Surrogate-model predictions

formula & space group & system & theory & result \\
\hline
ordered Hf$_{0.5}$Zr$_{0.5}$O$_2$ & Pc & N interstitial paired with an Ag substitutional on Zr, alloy with ordered site occupancy & surrogate HSE06 & E$_b$ (Ag$_{Zr}^{0}$ + N$_{i}^{3+}$ ⇌ (Ag$_{Zr}$-N$_{i}$)$^{3+}$, positive means attraction) 1.98 eV \\
monoclinic HfO$_2$ & P2$_1$/c & Sr substitutional on Hf paired with an Al substitutional on Hf & surrogate HSE06 & E$_b$ (E$_F$ at midgap, positive means attraction) 0.22 eV \\
zinc-blende ZnSe & - & Zn vacancy defect paired with a Fe substitutional on Zn & ML-HSE06 & E$_b$ (Fe$_{Zn}^{0}$ + Vac$_{Zn}^{0}$ ⇌ (Fe$_{Zn}$-Vac$_{Zn}$)$^{0}$, positive means attraction) 0.3 eV \\
cubic In$_2$O$_3$ & - & O-on-In antisite paired with a C substitutional on O & ML-HSE06 & E$_b$ (C$_{O}^{2+}$ + O$_{In}^{-}$ ⇌ (C$_{O}$-O$_{In}$)$^{+}$, positive means attraction) 5.22 eV \\
c-Si & - & vanadium interstitial paired with a Be interstitial & surrogate HSE06 & E$_b$ (Be$_{i}^{0}$ + vanadium$_{i}^{0}$ ⇌ (Be$_{i}$-vanadium$_{i}$)$^{0}$, positive means attraction) 1.11 eV \\
zinc-blende SiC & - & Zn substitutional on Si paired with a B substitutional on Si & ML-HSE06 & E$_b$ (B$_{Si}^{-}$ + Zn$_{Si}^{0}$ ⇌ (B$_{Si}$-Zn$_{Si}$)$^{-}$, positive means attraction) 0.47 eV \\
A-La$_2$O$_3$ & - & Y substitutional on La paired with a P substitutional on La & surrogate HSE06 & E$_b$ (P$_{La}^{3-}$ + Y$_{La}^{-}$ ⇌ (P$_{La}$-Y$_{La}$)$^{4-}$, positive means attraction) 0.18 eV \\
beta-Si3N4 & P63/m & Be on Si's site next to P on Si's site & ML-predicted HSE06 & E$_b$ (Be$_{Si}^{-}$ + P$_{Si}^{+}$ ⇌ (Be$_{Si}$-P$_{Si}$)$^{0}$, positive means attraction) 0.9 eV \\
wurtzite AlN & - & Fe interstitial paired with a Li substitutional on Al & ML-estimated HSE06 & E$_b$ (Li$_{Al}^{0}$ + Fe$_{i}^{2+}$ ⇌ (Li$_{Al}$-Fe$_{i}$)$^{2+}$, positive means attraction) 2.74 eV \\
quartz (SiO$_2$) & P3$_2$21 & Se substitutional on O paired with a C substitutional on O & ML-estimated HSE06 & E$_b$ (C$_{O}^{2-}$ + Se$_{O}^{0}$ ⇌ (C$_{O}$-Se$_{O}$)$^{2-}$, positive means attraction) 1.22 eV \\
cubic InP & F$\bar{4}$3m & S substitutional on P paired with a B substitutional on In & surrogate HSE06 & E$_b$ (E$_F$ at the CBM, positive means attraction) -0.06 eV \\
theta-Al$_2$O$_3$ & - & O vacancy defect paired with a Ca substitutional on Al & surrogate HSE06 & E$_b$ (neutral pair from neutral constituents, positive means attraction) 3.7 eV \\
rutile TiO$_2$ & P4$_2$/mnm & Mg substitutional on Ti paired with a Fe substitutional on Ti & surrogate HSE06 & E$_b$ (Fe$_{Ti}^{-}$ + Mg$_{Ti}^{2-}$ ⇌ (Fe$_{Ti}$-Mg$_{Ti}$)$^{3-}$, positive means attraction) -0.1 eV \\
beta-Ga2O3 & C2/m & Mn on Ga's site next to a vacancy of O & ML-estimated HSE06 & E$_b$ (Mn$_{Ga}^{+}$ + Vac$_{O}^{2+}$ ⇌ (Mn$_{Ga}$-Vac$_{O}$)$^{3+}$, positive means attraction) -0.66 eV \\
monoclinic ZrO$_2$ & - & Cl interstitial paired with a Sr substitutional on Zr & ML-predicted HSE06 & E$_b$ (Sr$_{Zr}^{2-}$ + Cl$_{i}^{-}$ ⇌ (Sr$_{Zr}$-Cl$_{i}$)$^{3-}$, positive means attraction) 0.36 eV \\
rutile SnO$_2$ & P4$_2$/mnm & Te substitutional on O paired with a Be substitutional on Sn & ML-HSE06 & E$_b$ (neutral pair from neutral constituents, positive means attraction) 3.58 eV \\
cubic CaF$_2$ & - & Na interstitial paired with a Ti substitutional on Ca & ML-HSE06 & E$_b$ (Ti$_{Ca}^{2+}$ + Na$_{i}^{+}$ ⇌ (Ti$_{Ca}$-Na$_{i}$)$^{3+}$, positive means attraction) -0.46 eV \\
zinc-blende GaAs & F$\bar{4}$3m & Fe interstitial paired with an In substitutional on Ga & surrogate HSE06 & E$_b$ (E$_F$ at the VBM, positive means attraction) 0.02 eV \\
sinoite (Si$_2$N$_2$O) & - & Hf substitutional on Si paired with a Cl substitutional on O & ML-HSE06 & E$_b$ (neutral pair from neutral constituents, positive means attraction) 0.83 eV \\
hexagonal GeO$_2$ & - & I substitutional on O paired with a Cl substitutional on O & estimated HSE06 & E$_b$ (Cl$_{O}^{0}$ + I$_{O}^{0}$ ⇌ (Cl$_{O}$-I$_{O}$)$^{0}$, positive means attraction) 0.61 eV \\
2H-WS2 & P63/mmc & Hf on W's site next to Ti on W's site & surrogate HSE06 & E$_b$ (Hf$_{W}^{0}$ + Ti$_{W}^{-}$ ⇌ (Hf$_{W}$-Ti$_{W}$)$^{-}$, positive means attraction) 0.26 eV \\
2H-WSe$_2$ & - & Sn substitutional on W paired with a Ni substitutional on W & ML-estimated HSE06 & E$_b$ (E$_F$ at midgap, positive means attraction) 0.01 eV \\
zinc-blende BN & - & W substitutional on B paired with a Ta substitutional on B & ML-HSE06 & E$_b$ (Ta$_{B}^{2+}$ + W$_{B}^{2+}$ ⇌ (Ta$_{B}$-W$_{B}$)$^{4+}$, positive means attraction) -1.87 eV \\
zinc-blende SiGe & F-43m & As on Si's site next to Co on Si's site, an ordered alloy & ML-estimated HSE06 & E$_b$ (neutral pair from neutral constituents, positive means attraction) 1.02 eV \\